{"formula": "Sc2Ga3", "sg": "Fdd2, #43", "xc": "ML-DFT (r2SCAN)", "plasma frequency [eV]": 3.1}